Q: What does ML-r²SCAN give for HAlRh₄O₈ (F-43m, #216)?
A: The largest effective transverse piezoelectric coefficient of a clamped film is 0.121 C/m2.

Q: What does ML-r²SCAN shifted to the HSE06 gap give for CsPaO₄ (I4₁/a, #88)?
A: The birefringence Δn at long wavelengths is 0.092.

Task: estimate the ML-r²SCAN result for ZnScNb₂N₅ (P2/m, #10).
Answer: vibrational free energy at 100 K 68.5 meV/atom

Q: What does ML-r²SCAN+rVV10 give for Fm-3m Pd(110) on R-3m RbNdS2(10-11)?
A: The interface dipole is 2.01 eV.

Q: What does ML-r²SCAN shifted to the HSE06 gap give for BaGaGeH (P2₁/c, #14)?
A: The index of refraction n for 589 nm light is 4.48.

Task: estimate the ML-r²SCAN shifted to the HSE06 gap result for Be₂HfF₈ (P-4n2, #118).
Answer: birefringence at 589 nm 0.0090

Q: What does ML-r²SCAN+D4 give for the neutral S vacancy (V_S) in MgCrTiS₄ (Pmma, #51)?
A: The change in net magnetic moment per vacancy is 1.353 Bohr magnetons.

Q: What does ML-r²SCAN give for SrMg₂Sn₂ (I4/mmm, #139)?
A: The absorptive part of the interband relative permittivity at 1.5 eV is 14.5.